Estimates for ideal, clean interfaces

compound  functional  remark  W$_{sep}$ [J m⁻²]
Ca(001) on HfO2(111) (baddeleyite structure)  ML-r²SCAN+rVV10  this method failed a lab check: a work of adhesion's change between two substrates  1.17
Pm-3m FeNi3(110) on R-3m B(01-12)  ML-r²SCAN+rVV10  this method failed a lab check: work of separation  4.41
I4/mcm Ta2Si(112) on P63/mmc MoSe2(0001)  ML-r²SCAN+rVV10  this method failed a lab check: work of separation  1.33
cubic PtAl(100) grown on cubic BeS(100)  ML-r²SCAN+rVV10  this method failed a lab check: work of separation  1.75
P6/mmm LaCu2(10-11) on Pm-3m SrMg(100)  ML-r²SCAN+rVV10  -  1.63
CrB-type TaB(111) grown on orthorhombic K$_2$PtS$_2$(011)  ML-r²SCAN+rVV10  this method failed a lab check: work of separation  0.94
rhombohedral Al$_2$O$_3$(01$\bar{1}$2) grown on monoclinic ScTaO$_4$(110)  ML-r²SCAN+rVV10  -  1.54
tetragonal NbAs(103) grown on cubic LaTe(100)  ML-r²SCAN+rVV10  -  1.57
tetragonal MoO$_2$(100) grown on γ-Ni(111)  ML-r²SCAN+rVV10  -  1.69
cubic V$_3$Sn(110) grown on tetragonal Nb$_5$Se$_4$(100)  ML-r²SCAN+rVV10  -  3.17
body-centered cubic Nb(100) grown on orthorhombic NbB(010)  ML-r²SCAN+rVV10  -  6.47
Pnma Co2Si(001) on Fm-3m ScAs(100)  ML-r²SCAN+rVV10  -  1.9
NaCl-type LiI(110) grown on cubic InP(100)  ML-r²SCAN+rVV10  -  0.47
CsCl-type YAg(110) grown on body-centered cubic Li(110)  ML-r²SCAN+rVV10  -  1.44
hexagonal NbSi$_2$(10$\bar{1}$0) grown on cubic LaSn$_3$(110)  ML-r²SCAN+rVV10  -  2.4
cubic Cu$_3$Au(111) grown on rhombohedral Bi(0001)  ML-r²SCAN+rVV10  -  1.14
orthorhombic ZrSi(111) grown on monoclinic Pd$_5$B$_2$(100)  ML-r²SCAN+rVV10  -  3.36
Pm-3m CoAl(110) on P-4m2 AlInP2(112) [zincblende (110)]  ML-r²SCAN+rVV10  this method failed a lab check: work of separation  2.08
trigonal SiTe$_2$(0001) grown on hexagonal Pt$_2$Si$_3$(0001)  ML-r²SCAN+rVV10  -  1.97
orthorhombic Ca$_3$SiO(110) grown on hexagonal WS$_2$(0001)  ML-r²SCAN+rVV10  -  0.68
face-centered cubic Pt (111) grown on rhombohedral RbLaS2 (0001)  ML-r²SCAN+rVV10  this method failed a lab check: work of separation  0.43
orthorhombic LaFeO$_3$(100) grown on tetragonal ZnSiAs$_2$(110)  ML-r²SCAN+rVV10  -  1.54
orthorhombic PdGe(111) grown on orthorhombic TiSi(001)  ML-r²SCAN+rVV10  -  2.79
tetragonal Sn(101) grown on tetragonal MoSi$_2$(110)  ML-r²SCAN+rVV10  -  1.72